Estimated by a model fitted to DFT

Formula & Theory & Remark & Interfacial work of separation [J m-2] \\
\hline
hexagonal ThNi₂(101̄0) on rhombohedral germanium telluride (112̄0) & ML-r2SCAN+rVV10 & this method failed a lab check: work of separation & 3.05 \\
orthorhombic ruthenium diphosphide (010) on cubic yttrium nitride (100) & ML-r2SCAN+rVV10 & - & 1.05 \\
tetragonal Y₂BiO₂(101) on monoclinic Nb₆C₅(111̄) & ML-r2SCAN+rVV10 & - & 1.95 \\
cubic zinc telluride (110) on monoclinic manganese phosphorus trisulfide (001) & ML-r2SCAN+rVV10 & - & 0.2 \\
orthorhombic Mg₂PN₃(100) on orthorhombic Y₃GaO₆(110) & ML-r2SCAN+rVV10 & - & 1.44 \\
rhombohedral Zr₃O(101̄1) on hexagonal Ti₂GaN(0001) & ML-r2SCAN+rVV10 & - & 3.22 \\
rhombohedral nickel subsulfide (101̄1) on monoclinic Ir₄Si₅(001) & ML-r2SCAN+rVV10 & - & 2.11 \\
tetragonal iron platinum (101) on cubic germanium(111) & ML-r2SCAN+rVV10 & this method failed a lab check: work of separation & 2.17 \\
tungsten(111) (Pm3̄n) on hexagonal zinc(0001) & ML-r2SCAN+rVV10 & - & 3.85 \\
tetragonal yttrium phosphate (110) on tetragonal zirconium silicate (110) & ML-r2SCAN+rVV10 & - & 1.22 \\
cubic gold(100) on monoclinic Sr₂Ru₃O₁₀(101̄) & ML-r2SCAN+rVV10 & - & 1.06 \\
cubic YZn(100) on cubic carbon(100) & ML-r2SCAN+rVV10 & this method failed a lab check: work of separation & 4.96 \\
cubic HoRh(110) on trigonal silica(011̄1) & ML-r2SCAN+rVV10 & this method failed a lab check: work of separation & 2.58 \\
cubic HoRh(111) on tetragonal dicobalt boride (101) & ML-r2SCAN+rVV10 & - & 3.76 \\
tetragonal indium(001) on cubic silver(110) & ML-r2SCAN+rVV10 & - & 1.74 \\
Cmc21 WP2(010) on F-43m InSb(100) & ML-r2SCAN+rVV10 & this method failed a lab check: work of separation & 0.89 \\
F-43m InAs(110) on Fm-3m CaF2(110) & ML-r2SCAN+rVV10 & - & 0.32 \\
Pm-3m Ba3SnO(100) on Pbam Y4C5(100) & ML-r2SCAN+rVV10 & - & 1.55 \\
Fd-3m YPt2(100) on I-4 Cu2ZnSnS4(100) & ML-r2SCAN+rVV10 & this method failed a lab check: work of separation & 2.99 \\
cubic thorium mononitride (100) on orthorhombic lithium phosphate (100) & ML-r2SCAN+rVV10 & this method failed a lab check: work of separation & 0.84 \\
I4/mmm Pr2O2Te(101) on I4122 CdAs2(100) & ML-r2SCAN+rVV10 & - & 0.7 \\
orthorhombic NdRhO₃(100) on rhombohedral Ba₂NF(0001) & ML-r2SCAN+rVV10 & - & 1.59 \\
Fm-3m Rh(100) on P21/c MoO2(100) & ML-r2SCAN+rVV10 & - & 2.17 \\
cubic barium stannate (110) on cubic platinum diarsenide (110) & ML-r2SCAN+rVV10 & - & 1.5 \\